Estimated by a model fitted to DFT

monoclinic HfO2 [P21/c], P on Hf's site next to a vacancy of O; estimated HSE06; binding energy when E_F lies at the host's own trapped hole's level 0.63 eV